Cmc21 Rb2Se3(010) on I-43m Li3NbO4(100) / ML-r²SCAN+rVV10 with HSE06 band edges / valence band offset ΔE_v (positive if lower in the substrate): 2.48 eV
rhombohedral LaAlO₃(011̄2) with a hexagonal WSe₂(0001) overlayer / ML-r²SCAN+rVV10 with HSE06 band edges / valence band offset ΔE_v (positive if lower in the substrate): 0.72 eV
tetragonal Cu₂ZnGeSe₄(001) with a tetragonal CuInS₂(101) overlayer / ML-r²SCAN+rVV10 with HSE06 band edges / valence band offset ΔE_v (positive if lower in the substrate): -0.47 eV
Fd-3m CoCr2O4(100) on P42/mnm MgF2(100), fit 2 / ML-r²SCAN+rVV10 with HSE06 band edges / valence band offset ΔE_v (positive if lower in the substrate): 4.54 eV
R-3m BaSiF6(11-20) on C2/c GdNbO4(010) / ML-r²SCAN+rVV10 with HSE06 band edges (remark: 4f levels left out) / valence band offset ΔE_v (positive if lower in the substrate): -2.35 eV
orthorhombic SrHfO₃(001) with a cubic BaO(100) overlayer / ML-r²SCAN+rVV10 with HSE06 band edges / valence band offset ΔE_v (positive if lower in the substrate): 1.16 eV
cubic GaAs(110) with a cubic KMgF₃(100) overlayer, fit 3 / ML-r²SCAN+rVV10 with HSE06 band edges / valence band offset ΔE_v (positive if lower in the substrate): -4.36 eV
antifluorite Li₂O(111) with a cubic Rb₂Te(111) overlayer / ML-r²SCAN+rVV10 with HSE06 band edges / valence band offset ΔE_v (positive if lower in the substrate): 1.13 eV
tetragonal Ca₄As₂O(101) with a cubic PbTe(110) overlayer / ML-r²SCAN+rVV10 with HSE06 band edges / valence band offset ΔE_v (positive if lower in the substrate): 0.00 eV
AgScTe₂(001) [P4̄2₁m] with a cubic ScNiBi(110) overlayer / ML-r²SCAN+rVV10 with HSE06 band edges / valence band offset ΔE_v (positive if lower in the substrate): 0.77 eV
hexagonal TlInS₂(0001) with a tetragonal Ca₂ZnN₂(001) overlayer / ML-r²SCAN+rVV10 with HSE06 band edges / valence band offset ΔE_v (positive if lower in the substrate): 0.60 eV
Fm-3m GeTe(111) on Pnma Cd2GeAs4(100) / ML-r²SCAN+rVV10 with HSE06 band edges / valence band offset ΔE_v (positive if lower in the substrate): 0.38 eV
hexagonal K₃As(0001) with a cubic InSb(100) overlayer / ML-r²SCAN+rVV10 with HSE06 band edges / valence band offset ΔE_v (positive if lower in the substrate): 0.41 eV
cubic SrTiO₃(110) with a 4H-CdBr₂(0001) [4H polytype] overlayer / ML-r²SCAN+rVV10 with HSE06 band edges / valence band offset ΔE_v (positive if lower in the substrate): -0.93 eV
Cmcm Ta3N5(001) on Fddd Ag2SO4(001) / ML-r²SCAN+rVV10 with HSE06 band edges / valence band offset ΔE_v (positive if lower in the substrate): 0.93 eV
rhombohedral GeS(112̄0) with a cubic CaSe(100) overlayer / ML-r²SCAN+rVV10 with HSE06 band edges / valence band offset ΔE_v (positive if lower in the substrate): -0.66 eV
SiO₂(101) [P4₁2₁2] with an orthorhombic CaTiO₃(010) overlayer / ML-r²SCAN+rVV10 with HSE06 band edges / valence band offset ΔE_v (positive if lower in the substrate): 1.26 eV
cubic PbSe(100) with a cubic RbCl(100) overlayer / ML-r²SCAN+rVV10 with HSE06 band edges / valence band offset ΔE_v (positive if lower in the substrate): -3.26 eV
M'-GdTaO₄(010) with a fluorite CaF₂(111) overlayer / ML-r²SCAN+rVV10 with HSE06 band edges (remark: 4f levels left out) / valence band offset ΔE_v (positive if lower in the substrate): -1.96 eV
Fd-3m Y2Ti2O7(110) on Fm-3m PbSe(110) / ML-r²SCAN+rVV10 with HSE06 band edges / valence band offset ΔE_v (positive if lower in the substrate): -3.18 eV
R3c ZnSnO3(11-20) on Pm-3m CsHgF3(100) / ML-r²SCAN+rVV10 with HSE06 band edges / valence band offset ΔE_v (positive if lower in the substrate): -0.27 eV
hexagonal WSe₂(0001) with a pyrite-type RuTe₂(111) overlayer / ML-r²SCAN+rVV10 with HSE06 band edges / valence band offset ΔE_v (positive if lower in the substrate): -0.58 eV
trigonal TiS₂(0001) with a monoclinic Y₂SiO₅(111̄) overlayer / ML-r²SCAN+rVV10 with HSE06 band edges / valence band offset ΔE_v (positive if lower in the substrate): -1.33 eV
InSe(0001) [P6₃/mmc] with a cubic KNiF₃(100) overlayer / ML-r²SCAN+rVV10 with HSE06 band edges / valence band offset ΔE_v (positive if lower in the substrate): -1.89 eV